Surrogate-model predictions

diamond cubic Si [Fd3̄m], copper–oxygen defect pair (Cuᵢ–Oᵢ) by ML-predicted hybrid DFT (HSE06) -> binding energy (positive if they attract) (Cu_i(+1) + O_i(0) → Cu_i–O_i(+1)) 0.28 eV
cubic C [Fd3̄m], tin–nitrogen defect pair (Sn(C)–Nᵢ) by ML-estimated hybrid DFT (HSE06) -> binding energy (positive if they attract) (Sn_C(0) + N_i(+1) → Sn_C–N_i(+1)) 1.13 eV
zinc-blende GaP [F-43m], Ta on Ga's site next to interstitial Li by estimated hybrid DFT (HSE06) -> binding energy (positive if they attract) (Ta_Ga(+2) + Li_i(+1) → Ta_Ga–Li_i(+3)) -0.67 eV
alpha-Al₂O₃, gallium–sulfur defect pair (Ga(Al)–S(O)) by estimated hybrid DFT (HSE06) -> binding energy (positive if they attract) (between neutral defects) 0.31 eV
low quartz (SiO₂), complex of interstitial hydrogen and interstitial vanadium by estimated hybrid DFT (HSE06) -> binding energy (positive if they attract) (Fermi level at mid-gap) 0.98 eV
ZnTe [F-43m], S on Te's site next to Sb on Zn's site by ML-hybrid DFT (HSE06) -> binding energy (positive if they attract) (between neutral defects) 0.42 eV
bixbyite In2O3 [Ia-3], K on In's site next to O on In's site by ML-predicted hybrid DFT (HSE06) -> binding energy (positive if they attract) (between neutral defects) 3.61 eV
A-type La₂O₃, strontium–nickel defect pair (Sr(La)–Niᵢ) by ML-predicted hybrid DFT (HSE06) -> binding energy (positive if they attract) (Fermi level at the conduction band's bottom) 0.03 eV